Estimates, from a fitted model

For each compound: ML-estimated forbidden gap [electron volts]; ML-estimated enthalpy of formation [eV/atom]; ML-estimated atomic volume [Å³]
CuBSeO is 2.85, -1.0, 14.45
As2BiO6Tl (space group P21) is 2.96, -1.3, 16.28
Ca0.97Sr0.03Zn2N2 is 1.89, -0.61, 12.49
Sn0.9B0.1O2 is 3.89, -2.0, 11.63
Mg3SiO is 0.88, -1.3, 15.21
KCa1.84Mg0.16Nb3O10 is 3.50, -3.0, 13.75
K2Bi8S13 is 1.07, -0.50, 26.5
Lu1.9Gd0.1O3 is 5.67, -3.9, 14.19
K2ZnAs2O7 is 4.86, -1.8, 15.65
CaSnBi0.2As1.8 is 0.68, -0.63, 26.2
RbErZr6Ni3S17 is 0.85, -1.6, 21.5
Dy(InO2)3 is 3.25, -2.4, 13.38
MgZnGe2As4 is 1.29, -0.27, 23.5
Ag2HgGeSe4 is 0.95, -0.23, 25.8
La2ZrSe0.6S4.4 is 1.84, -2.2, 22.5
YAgTe1.92Se0.08 is 1.20, -1.1, 28.8
Ba2MgCrO6 is 1.57, -2.7, 13.25
SiV4S8 is 0.47, -1.1, 17.25
In1.4Cu0.6Se2.05 is 1.19, -0.55, 26.3
Ca9HoS7F7 is 4.31, -3.2, 18.61
Ca3GeS is 0.94, -1.3, 26.5
PAuSe6 is 1.61, -0.07, 28.0
Cs2AgLaCl6 is 5.08, -2.2, 32.5
Ag2S0.2Se0.8 is 0.45, -0.12, 20.1